A fitted model's guesses for materials that may not exist (not simulated directly):

TiVMg2 [P21/m] by ML-r2SCAN meta-GGA -> resistivity times mean free path along best axis 19 ×10⁻¹⁶ Ω m²
Zr10TiNbIr4 [I4mm] by ML-r2SCAN meta-GGA -> resistivity times mean free path along best axis 14 ×10⁻¹⁶ Ω m²
MgPd14Pt [Amm2] by ML-r2SCAN meta-GGA -> resistivity times mean free path along best axis 9 ×10⁻¹⁶ Ω m²
Al₂ScPd [#36] by ML-r2SCAN meta-GGA -> resistivity times mean free path along best axis 12 ×10⁻¹⁶ Ω m²
Th2MnFeCo2Si4 [P-4m2] by ML-r2SCAN meta-GGA -> resistivity times mean free path along best axis 24 ×10⁻¹⁶ Ω m²
Y2PdIr3Si4 [P-4m2] by ML-r2SCAN meta-GGA -> resistivity times mean free path along best axis 12 ×10⁻¹⁶ Ω m²
Co₂La₄Ca [#2] by ML-r2SCAN meta-GGA -> resistivity times mean free path along best axis 29 ×10⁻¹⁶ Ω m²
Ir₄CoIn₈Ba₂ [#51] by ML-r2SCAN meta-GGA -> resistivity times mean free path along best axis 21 ×10⁻¹⁶ Ω m²
TaZnN₂ [#186] by ML-r2SCAN meta-GGA -> resistivity times mean free path along best axis 12 ×10⁻¹⁶ Ω m²
SrPd4Te2 [P42/mnm] by ML-r2SCAN meta-GGA -> resistivity times mean free path along best axis 13 ×10⁻¹⁶ Ω m²
CuPd₂Y₃ [#35] by ML-r2SCAN meta-GGA -> resistivity times mean free path along best axis 14 ×10⁻¹⁶ Ω m²
Sn₂CuLa₃ [#164] by ML-r2SCAN meta-GGA -> resistivity times mean free path along best axis 45 ×10⁻¹⁶ Ω m²
Sc₆Zr₅Si₃As₃C [#193] by ML-r2SCAN meta-GGA -> resistivity times mean free path along best axis 21 ×10⁻¹⁶ Ω m²
Rh₃CoTaY₃ [#71] by ML-r2SCAN meta-GGA -> resistivity times mean free path along best axis 16 ×10⁻¹⁶ Ω m²
V₃Zr₂YN₃ [#25] by ML-r2SCAN meta-GGA -> resistivity times mean free path along best axis 17 ×10⁻¹⁶ Ω m²
Al₂MnCuPd₂Ti₂ [#115] by ML-r2SCAN meta-GGA -> resistivity times mean free path along best axis 17 ×10⁻¹⁶ Ω m²